- Zn(0001)/1L-BiOCl junction: ML-r²SCAN+rVV10 unrelaxed W_sep 0.28 J/m^2